Estimates for ideal, clean interfaces

orthorhombic NiGe(011) grown on MAX-phase V2GaC(0001) by estimated r2SCAN+rVV10 -> work of separation W_sep 3.8 J/m²
cubic antiperovskite Ca3PN(110) grown on tetragonal CuAlS2(101) by estimated r2SCAN+rVV10 -> work of separation W_sep 0.9 J/m²
rock-salt InTe(111) grown on rock-salt KF(100) by estimated r2SCAN+rVV10 (remark: this method failed a lab check: work of separation) -> work of separation W_sep 0.2 J/m²
B2 HoRh(111) grown on hexagonal BeO(0001)A by estimated r2SCAN+rVV10 (remark: this method failed a lab check: work of separation) -> work of separation W_sep 2.1 J/m²